Calculated results with some random noise added

Q: What does approximate HSE06 give for Al on Ga's site next to Fe on Ga's site in beta-Ga2O3 [C2/m]?
A: The pair binding energy (Al_Ga^{0} + Fe_Ga^{+} ⇌ (Al_Ga–Fe_Ga)^{+}, energy released on pairing) is -0.18 eV.

Q: What does approximate HSE06 give for Y at the Hf position adjacent to Ti at the Hf position (Y_Hf–Ti_Hf) in m-hafnia?
A: The pair binding energy (Fermi energy at mid-gap, energy released on pairing) is 0.61 eV.

Q: What does approximate HSE06 give for interstitial H adjacent to an Al-site vacancy (H_i–V_Al) in rhombohedral LAO?
A: The pair binding energy (V_Al^{3-} + H_i^{+} ⇌ (V_Al–H_i)^{2-}, energy released on pairing) is 2.02 eV.

Task: estimate the approximate HSE06 result for Si on C's site next to interstitial F in 4H-SiC [P63mc].
Answer: pair binding energy (Si_C^{0} + F_i^{-} ⇌ (Si_C–F_i)^{-}, energy released on pairing) 0.67 eV

Q: What does approximate HSE06 give for interstitial H adjacent to F at the O position (H_i–F_O) in alpha-quartz silica [P3221, No. 154]?
A: The pair binding energy (Fermi energy at the valence band edge, energy released on pairing) is -0.65 eV.